Estimates for ideal, clean interfaces

formula  theory  work of separation W$_{sep}$ [J m-2]
ZrSiS (001) on Nb$_{3}$Ge (100)  ML-r2SCAN+rVV10  2.34